Machine-learning estimates, not calculations

With ML-estimated r2SCAN+rVV10, we obtain for I4/mmm MoSi2(101) on I41/a SrWO4(101) (remark: this method failed a lab check: work of separation) an ideal work of separation of 0.64 J m⁻².